A fitted model's guesses for possibly hypothetical materials

With ML-r2SCAN meta-GGA, we obtain for Gd$_2$Mg$_3$Cu$_9$P$_7$ (space group P$\bar{6}$) a cohesive energy of 4.02 eV/atom.
Calculations on ordered Mg$_3$Sb$_{1.5}$P$_{0.5}$ (space group P2$_1$/c) with ML-r2SCAN+rVV10 yield a cohesive energy of 2.81 eV/atom.
With ML-r2SCAN meta-GGA, we obtain for La$_{16}$Hg$_7$RhSi$_8$O$_{32}$ (space group Imm2) a cohesive energy of 6.15 eV/atom.
Calculations on Sc$_2$Ga (space group Pnma) with ML-r2SCAN meta-GGA yield a cohesive energy of 4.18 eV/atom.
With ML-r2SCAN+rVV10, we obtain for Li$_6$Na$_4$Cd$_2$Al$_7$AsS$_{20}$ (space group P1) a cohesive energy of 3.88 eV/atom.
Calculations on SrGeY$_2$S$_4$ (space group P$\bar{4}$2m) with ML-r2SCAN meta-GGA yield a cohesive energy of 5.16 eV/atom.
Calculations on Sc$_5$GaCu$_5$Au$_3$ (space group P6$_3$/mmc) with ML-r2SCAN meta-GGA yield a cohesive energy of 4.29 eV/atom.
With ML-r2SCAN meta-GGA, we obtain for Ba$_7$PtAg$_4$ (space group Cm) a cohesive energy of 2.92 eV/atom.
With ML-r2SCAN meta-GGA, we obtain for Mg$_2$Ti$_2$SiGe (space group Pm) a cohesive energy of 3.92 eV/atom.
Calculations on Sn$_2$NbAu (space group P4/mmm) with ML-r2SCAN meta-GGA yield a cohesive energy of 4.08 eV/atom.
With ML-r2SCAN meta-GGA, we obtain for Nb$_2$AuPt$_6$ (space group C2/m) a cohesive energy of 6.15 eV/atom.
With ML-r2SCAN+rVV10, we obtain for Ti$_2$OS$_3$ (space group Amm2) a cohesive energy of 5.57 eV/atom.